Estimated by a model fitted to DFT

## CoSi2 (space group Fm-3m), Fe migration by the vacancy mechanism, fluorite-type, on Co's site, paired with a vacancy of Co
ML-predicted r2SCAN results
migration energy: 2.6 eV

## Y2O3, S atom at an interstitial site carrying total charge 0, bixbyite
ML-estimated HSE06 results
migration barrier: 1.31 eV